ML-HSE06 predicts that O on the F site (O_F) in Pb₂NbO₂(SO₃)₂F [P2₁] (remark: further charges may be stable) has an acceptor level (0/-) above Ev of 0.99 eV.
ML-HSE06 gives Nb on Hf's site in Ca2HfO4 [Pbam] (remark: further charges may be stable) an acceptor level (0/-) above Ev of 4.89 eV.
ML-DD-RSH-CAM gives a B atom occupying an As lattice site (B_As) in Zn₂As₂O₇ [C2/c] (remark: further charges may be stable) an acceptor level (0/-) above Ev of 2.98 eV.
ML-HSE06 predicts that Ge on the Se site (Ge_Se) in AlGe₂Se [R-3m] (remark: further charges may be stable) has an acceptor level (0/-) above Ev of 0.35 eV.
ML-HSE06 predicts that interstitial Sb in In7AlSb8 [F-43m] (remark: further charges may be stable) has an acceptor level (0/-) above Ev of 0.59 eV.
ML-DD-RSH-CAM gives a Li atom occupying a Mg lattice site (Li_Mg) in kieserite (MgSO₄·H₂O) (remark: further charges may be stable) an acceptor level (0/-) above Ev of 2.79 eV.
ML-r2SCAN with HSE06 band edges predicts that a N atom occupying an O lattice site (N_O) in KGdCuO₃ [C2/m] (remark: further charges may be stable) has an acceptor level (0/-) above Ev of 1.85 eV.
ML-DD-RSH-CAM predicts that a K atom occupying a Ba lattice site (K_Ba) in Ba₅As₄O₁₅ [P-3m1] (remark: further charges may be stable) has an acceptor level (0/-) above Ev of 2.02 eV.
ML-r2SCAN+rVV10 with HSE06 band edges gives a Ni atom occupying a Ca lattice site (Ni_Ca) in Ca₃N₂ [P-3m1] (remark: further charges may be stable) an acceptor level (0/-) above Ev of 1.47 eV.
ML-r2SCAN with HSE06 band edges gives a Mn atom occupying a vanadium lattice site (Mn_V) in AlV₃O₉ [C2/c] (remark: further charges may be stable) an acceptor level (0/-) above Ev of 2.91 eV.
ML-r2SCAN with HSE06 band edges gives a Mg atom occupying a Sc lattice site (Mg_Sc) in LuScO₃ [P6₃cm] (remark: further charges may be stable) an acceptor level (0/-) above Ev of 0.96 eV.
ML-r2SCAN with HSE06 band edges gives Zn vacancy in CaBe3ZnSi3Os3Pt [P-1] (remark: further charges may be stable) an acceptor level (0/-) above Ev of 0.07 eV.
ML-DD-RSH-CAM predicts that a Mg atom occupying a Sc lattice site (Mg_Sc) in Sc₂TeSe₂ [Immm] (remark: further charges may be stable) has an acceptor level (0/-) above Ev of 0.00 eV.
ML-r2SCAN with HSE06 band edges gives a Mg atom occupying an Y lattice site (Mg_Y) in RbYBe₂F₈ [C2/m] (remark: further charges may be stable) an acceptor level (0/-) above Ev of 3.22 eV.
ML-DD-RSH-CAM predicts that P on the Sc site (P_Sc) in Ga₃ScP₄ [P-43m] (remark: further charges may be stable) has an acceptor level (0/-) above Ev of 2.04 eV.
ML-r2SCAN with HSE06 band edges predicts that an Al atom occupying a Ti lattice site (Al_Ti) in Pb₂Ti₃O₈ [P4₃32] (remark: further charges may be stable) has an acceptor level (0/-) above Ev of 0.42 eV.
ML-HSE06 predicts that a Sn atom occupying a Bi lattice site (Sn_Bi) in BiScTe₃ [R3m] (remark: further charges may be stable) has an acceptor level (0/-) above Ev of 0.02 eV.
ML-HSE06 gives a Li atom occupying a Cd lattice site (Li_Cd) in Rb₂CdSnSe₂S₂ [C2] (remark: further charges may be stable) an acceptor level (0/-) above Ev of 0.62 eV.
ML-HSE06 gives an Al atom occupying a Ge lattice site (Al_Ge) in Cu₂CdGeSe₃S [Cm] (remark: further charges may be stable) an acceptor level (0/-) above Ev of 0.05 eV.
ML-HSE06 gives a Cl atom occupying an O lattice site (Cl_O) in CaAu₂O₄ [I4₁/a] (remark: further charges may be stable) an acceptor level (0/-) above Ev of 2.93 eV.
ML-HSE06 predicts that an O atom occupying an As lattice site (O_As) in MgAs₂ [I4₁22] (remark: further charges may be stable) has an acceptor level (0/-) above Ev of 0.72 eV.
ML-r2SCAN+rVV10 with HSE06 band edges predicts that Pd on Si's site in MgSiSb2 [I-42d] (remark: further charges may be stable) has an acceptor level (0/-) above Ev of 0.60 eV.
ML-DD-RSH-CAM predicts that a Mg atom occupying an O lattice site (Mg_O) in As₂O₅ [I4] (remark: further charges may be stable) has an acceptor level (0/-) above Ev of 4.73 eV.
ML-HSE06 gives Ti on Al's site in Ba3Al4O9 [P-1] (remark: further charges may be stable) an acceptor level (0/-) above Ev of 5.45 eV.